| formula | space group | system | functional | remark | result |
|---|---|---|---|---|---|
| ScSb contact on GaN(0001) | - | - | ML-r2SCAN with HSE06 band edges | this method failed a lab check | electron barrier height 0.80 eV |
| In0.625Ga0.375As0.8125P0.1875/Al0.625Ga0.375As0.6875P0.3125 on GaAs(001) | - | - | ML-HSE06+SOC | this method failed a lab check | conduction band step from In₀.₆₂₅Ga₀.₃₇₅As₀.₈₁₂₅P₀.₁₈₇₅ to Al₀.₆₂₅Ga₀.₃₇₅As₀.₆₈₇₅P₀.₃₁₂₅ 0.55 eV |
| stack with a mixed oxide of aluminum (50%) and yttrium (50%) between amorphous SiO₂ and amorphous HfO₂ | - | - | ML-r2SCAN | a learned potential made the glass; this method failed a lab check; the HfO2 is largely crystalline | V_t shift -0.171 V |
| KVSi₂O₆ | C2/c, No. 15 | - | ML-r2SCAN+U and HSE06 | - | static dielectric constant 7.5 |
| NiSi(111)/ZrSe₃(001) interface | - | - | ML-r2SCAN+rVV10 with HSE06 band edges | this method failed a lab check | electron barrier height 0.23 eV |
| CuInGe₂P₄ | P4̄2₁m, No. 113 | - | ML-r2SCAN+rVV10 | - | bulk modulus K 86 GPa |
| MgIn2HfO6 | P-62c | - | ML-r2SCAN+U | - | electron effective mass m* 0.33 m₀ |
| Sb₂Te₃ monolayer/ZrSiS interface | - | - | ML-r2SCAN+rVV10 with HSE06 band edges | this method failed a lab check | electron barrier height 0.22 eV |
| La₂CoNi₃P₄ | P4̄m2, No. 115 | point defect v_P×, P-rich | ML-r2SCAN | - | defect formation enthalpy ΔH_f 2.20 eV |
| Pm₃Mn₂P₇Pd₂₀Pt | Fm3̄m, No. 225 | - | ML-r2SCAN | - | E_f -0.75 eV atom⁻¹ |
| TbGa₃Si₃Sb₆Se₉ | P2₁/m, No. 11 | - | ML-TASK | 4f levels left out | predicted band gap 1.26 eV |
| CuGa2AsS2 | I-4m2 | Cu vacancy | ML-HSE06 | further charges may be stable | charge-state transition level (-/0) referenced to the VBM 0.06 eV |